Crystal; Method; Remark; n-type Schottky barrier [eV]
P63/mmc NiSb(10-11)/P213 RuSi(110) Schottky contact; ML-r2SCAN+rVV10 with HSE06 band edges; this method failed a lab check; 0.5
I41md NbP(001) on P43212 Cu2S(101); ML-r2SCAN+rVV10 with HSE06 band edges; this method failed a lab check; 0.6
R-3m Bi(01-12)/Fm-3m GeTe(100) Schottky contact; ML-r2SCAN+rVV10 with HSE06 band edges; this method failed a lab check; 0.3
Pnma Pt2Ge3(100)/P63/mmc LiS(0001) Schottky contact; ML-r2SCAN+rVV10 with HSE06 band edges; this method failed a lab check; 1.5
Pm-3m ScPd3(100)/I4122 CdAs2(110) Schottky contact; ML-r2SCAN+rVV10 with HSE06 band edges; this method failed a lab check; 0.2
P-6m2 MoP(10-10)/I-42d ZnGeAs2(110) Schottky contact; ML-r2SCAN+rVV10 with HSE06 band edges; this method failed a lab check; 0.4
P4/mmm NbRu(101)/C2/m As2Te3(001) Schottky contact; ML-r2SCAN+rVV10 with HSE06 band edges; this method failed a lab check; 0.1
Pnma Pd3B(001)/P21/c SrNb2O6(101) Schottky contact; ML-r2SCAN+rVV10 with HSE06 band edges; this method failed a lab check; 0.6
I4/mmm In(001)/Fm-3m Be2C(111) Schottky contact; ML-r2SCAN+rVV10 with HSE06 band edges; this method failed a lab check; 1.2
P42/mnm TaO2(100)/R-3m Ba3Nb2O8(0001) Schottky contact; ML-r2SCAN+rVV10 with HSE06 band edges; this method failed a lab check; 4.6
P4/nmm ZrSiS(001)/R-3 Mg2SiO4(11-20) Schottky contact; ML-r2SCAN+rVV10 with HSE06 band edges; this method failed a lab check; 2.4
I4/mcm TiSb2(101)/I4/mmm Ca2ZnN2(001) Schottky contact; ML-r2SCAN+rVV10 with HSE06 band edges; this method failed a lab check; 0.6
P4/mmm FePt(001) on P-4m2 Ga2AsP(100) [zincblende (110)]; ML-r2SCAN+rVV10 with HSE06 band edges; this method failed a lab check; 1.0
Cmce CoGe2(110) on P21/m ZrS3(001); ML-r2SCAN+rVV10 with HSE06 band edges; this method failed a lab check; 0.3
P63/mmc Ru(10-10)/I4/mmm Cs2HgO2(001) Schottky contact; ML-r2SCAN+rVV10 with HSE06 band edges; this method failed a lab check; 1.6
Fm-3m Al(110) on Fm-3m ZrO2(110); ML-r2SCAN+rVV10 with HSE06 band edges; this method failed a lab check; 0.7